Estimated by a model fitted to DFT

According to ML-predicted r²SCAN+rVV10, cubic RhSi(100) on a cubic BaSnO3(100) substrate (remark: this method failed a lab check: work of separation) has a work of separation of 1.7 J/m².
According to ML-predicted r²SCAN+rVV10, tetragonal Ca4As2O(001) on a tetragonal Ba2PbO4(110) substrate has a work of separation of 1.2 J/m².
At the ML-predicted r²SCAN+rVV10 level, Im-3m K(110) on Cmcm DyCl3(010) (remark: this method failed a lab check: work of separation) shows a work of separation of 0.7 J/m².
According to ML-predicted r²SCAN+rVV10, Fm-3m LaTe(100) on P63/mmc Ho(0001) has a work of separation of 1.4 J/m².
According to ML-predicted r²SCAN+rVV10, CsCl-type YbPd(110) on a tetragonal TaO2(110) substrate has a work of separation of 2.1 J/m².
At the ML-predicted r²SCAN+rVV10 level, bct In(001) on a cubic Li2Te(111) substrate (remark: this method failed a lab check: work of separation) shows a work of separation of 0.4 J/m².
According to ML-predicted r²SCAN+rVV10, cubic La(111) on a cubic Ir(110) substrate has a work of separation of 5 J/m².
According to ML-predicted r²SCAN+rVV10, the Fe(110)/Mo-terminated MoB2(0001) interface (remark: this method has passed no lab check, and failed one on pairs that react) has a work of separation of 5.1 J/m².
According to ML-predicted r²SCAN+rVV10, hexagonal WC(10-10) on a hexagonal LaGa2(0001) substrate has a work of separation of 3.5 J/m².
According to ML-predicted r²SCAN+rVV10, Pmmn Cu3Sn(100) on Cmcm Hf3AlN(021) has a work of separation of 3.2 J/m².
At the ML-predicted r²SCAN+rVV10 level, tetragonal TaTe4(100) on a TaN(11-20) (P-62m) substrate shows a work of separation of 0.4 J/m².
At the ML-predicted r²SCAN+rVV10 level, orthorhombic FeB(210) on a tetragonal V3B2(110) substrate shows a work of separation of 4.8 J/m².
According to ML-predicted r²SCAN+rVV10, orthorhombic Pd3S(001) on a hexagonal Re(10-11) substrate has a work of separation of 4 J/m².
At the ML-predicted r²SCAN+rVV10 level, hexagonal Hf(10-10) on an orthorhombic Ca2Sn(001) substrate (remark: this method failed a lab check: work of separation) shows a work of separation of 1.8 J/m².
At the ML-predicted r²SCAN+rVV10 level, cubic NbO(100) on a B2 PrCd(100) substrate shows a work of separation of 2.6 J/m².
According to ML-predicted r²SCAN+rVV10, Cmcm CrB(010) on P63/mmc Tl(10-11) has a work of separation of 2.1 J/m².
At the ML-predicted r²SCAN+rVV10 level, cubic Ca(100) on a hexagonal SrP(10-10) substrate (remark: this method failed a lab check: work of separation) shows a work of separation of 1.2 J/m².
According to ML-predicted r²SCAN+rVV10, body-centered cubic W(100) on a rhombohedral Ni3C(10-14) substrate has a work of separation of 5.6 J/m².
At the ML-predicted r²SCAN+rVV10 level, cubic CoGa(111) on a tetragonal Ba2HfS4(001) substrate (remark: this method failed a lab check: work of separation) shows a work of separation of 1.3 J/m².
At the ML-predicted r²SCAN+rVV10 level, cubic AuZn(100) on a L12-ordered CuAu3(110) substrate shows a work of separation of 2.7 J/m².
At the ML-predicted r²SCAN+rVV10 level, the Pb(111)/AlF3(10−10) interface (remark: this method failed a lab check: a work of adhesion's change between two substrates) shows a work of separation of 0.2 J/m².
According to ML-predicted r²SCAN+rVV10, tetragonal Ta2Si(112) on a hexagonal Ru(10-11) substrate has a work of separation of 5.4 J/m².
According to ML-predicted r²SCAN+rVV10, Pnma SrCaGe(001) on F-43m InP(111)A has a work of separation of 1.3 J/m².
According to ML-predicted r²SCAN+rVV10, P-6m2 InSe(0001) on Fm-3m RbI(110) has a work of separation of 0.2 J/m².